Estimated by a model fitted to DFT

With ML-r²SCAN+rVV10, we obtain for a ZrTe5(010)/Bi2Se3(0001) stack (remark: this method failed a lab check: work of separation) a W_sep of 0.2 J/m2.

With ML-r²SCAN+rVV10, we obtain for P3121 GeO2(10-11) on P42/mnm NiF2(100) a W_sep of 1.2 J/m2.